Estimates, from a fitted model

For each compound: ML-estimated bandgap [electron-volts]; ML-estimated volume per atom [Å³ per atom]; ML-estimated Debye temperature Θ_D [kelvins]; ML-estimated modulus of compression [GPa]; ML-estimated highest phonon frequency [cm⁻¹]
Na2Be(GeSe3)2: 2.41 25.1 194 23.8 517
tungsten molybdenum selenide (W0.01Mo0.99Se2): 1.43 20.1 251 45.8 355
lithium niobium oxide (Li2Nb4O11): 3.74 11.39 480 111 908
potassium thallium tin sulfide (K3TlSn3S8): 2.28 27.9 185 19.3 369
Eu2Mg3H3Cl7: 2.96 20.1 278 33.7 809
Sr3AlS4Br: 4.10 25.3 271 43.3 463
Rb2PdI0.6Br5.4: 1.44 33.3 127 15.5 243
orthorhombic Sb2Se2.25S0.75 (Pnma, no. 62): 1.24 26.4 183 29.1 273
tin indium sulfide (Sn0.99In0.01S2): 2.20 22.8 227 29.4 342
Al0.8Ga1.2SiO5: 7.16 10.60 661 159 1089
Pb2HoPO6: 3.60 14.74 284 75 1069
cesium rubidium cadmium iodide (Cs3.3Rb0.7CdI6): 4.04 48.0 95.4 10.1 135
rubidium bromide (RbBr3): 2.44 35.4 112 8.1 235
Li2Zn0.03Ge0.97F6 (P42/mnm): 9.27 10.27 447 51 677
magnesium calcium fluoride (Mg0.1Ca0.9F2): 11.23 13.19 492 82 416
CrSCl: 1.62 20.0 296 20.0 393
intermetallic K0.7Na0.3MnBi: 0.31 29.5 166 25.9 224
rhombohedral Si0.25Ge0.75I3 (R-3, no. 148): 2.41 40.9 107 10.5 359
Ga1.4Sb0.6Se0.003: 0.60 23.3 228 53 204
LaSeBr: 2.88 29.6 205 44.7 204
orthorhombic rubidium copper bromide (RbCuBr3) (C222_1, no. 20): 1.75 29.6 135 14.8 219
CuB1.7Y0.3O4: 3.02 9.59 642 139 1293
rubidium cesium fluoride (Rb0.85Cs0.15F): 9.87 23.3 215 27.8 185
Cs6SeCl4: 4.06 40.3 138 15.4 157
P2Si0.31Sn0.69: 1.18 20.3 310 45.0 515
holmium gallium oxide (HoGaO3): 5.09 11.61 495 188 690
cerium neodymium oxide (Ce0.5Nd0.5O1.9): 3.23 13.92 434 177 531
Sr2CrSbO6: 2.68 12.29 477 163 789
copper gallium zinc selenide (Cu0.79GaZn0.21Se2): 1.63 21.9 264 65 256
Nd2GePb9C3O20: 3.25 15.79 227 52 1343
europium mercury selenide (Eu0.4Hg0.6Se): 1.49 27.8 149 41.8 171
monoclinic NdCdO2F (P2_1/m, no. 11): 4.05 14.55 327 111 602